Learned estimates of DFT results for materials that may not exist (not simulated directly)

Task: estimate the ML-r2SCAN meta-GGA result for the TaSn2/CdSe(0001) interface.
Answer: interfacial energy 0.50 J/m2

Q: What does ML-r2SCAN+rVV10 give for the MgF2(101) (rutile type)/La(111) interface (remark: this method failed a lab check)?
A: The work of separation (WoS) is 0.84 J/m2.

Task: estimate the ML-HSE06, on the structure from r2SCAN result for Bi2Si4O11 in P1.
Answer: ε∞ 2.89

Q: What does ML-r2SCAN meta-GGA give for CaSc2S4 in C2/m?
A: The B0 is 60 GPa.

Q: What does ML-r2SCAN meta-GGA give for CaHfNi2Bi2 in P-4m2 (temperature: 300)?
A: The isotopically pure average lattice thermal conductivity at room temperature (r2SCAN, BTE) is 6.5 W m-1 K-1.

Task: estimate the ML-r2SCAN+rVV10 result for glassy Nb17.5Ga12.9La2.6O67 (remark: a learned potential made the glass).
Answer: elastic modulus (E) 77 GPa

Q: What does ML-r2SCAN with HSE06's shift give for glassy Hf32.8Al6.7O30.3N30.3 (remark: a learned potential made the glass; this method failed a lab check)?
A: The predicted optical band gap (Tauc) is 3.33 eV.

Task: estimate the ML-r2SCAN+rVV10 result for CoAl(110) on Ti-ended Ti5Si3(0001) (Mn5Si3 structure) (remark: this method failed a lab check).
Answer: work of separation (WoS) 3.27 J/m2

Task: estimate the ML-r2SCAN meta-GGA result for Sc2PdIn in Fm-3m.
Answer: shear modulus 28.3 GPa

Q: What does ML-r2SCAN with HSE06 band edges give for a selenium-for-phosphorus substitution (Se_P) in LiHoCdP2 in P2/m (remark: further charges may be stable; 4f levels left out)?
A: The charge-state transition level (+/0) referenced to the VBM is 1.15 eV.

Q: What does ML-r2SCAN meta-GGA give for Y3Nb on amorphous Al2O3 with 4.5 O/nm² between them (remark: a learned potential made the glass; this method failed a lab check)?
A: The effective work function is 3.26 eV.

Task: estimate the ML-r2SCAN meta-GGA result for Ti3GeO8 in Cmmm (at 300 K).
Answer: lattice thermal conductivity without isotope scattering 9.0 W m-1 K-1

Q: What does ML-r2SCAN meta-GGA give for a (01-15)-oriented surface of Ta6Ru3N in R3?
A: The surface energy σ is 2.83 J/m2.

Q: What does ML-r2SCAN+rVV10 with HSE06 band edges give for Cmcm TiSi2(021) on R3m Sb2TeSe2(0001), fit 2 (remark: this method failed a lab check)?
A: The Schottky barrier Φn is -0.10 eV.

Task: estimate the ML-r2SCAN meta-GGA result for Y and Si on each other's sites in YPS in Fd-3m (charge: 0).
Answer: close anti-site pair energy 4.44 eV

Task: estimate the ML-r2SCAN+rVV10 with HSE06 band edges result for the Sn-terminated CaSnO3(010) (orthorhombic perovskite type)/Cu3Au(111) interface.
Answer: Schottky barrier Φn 1.52 eV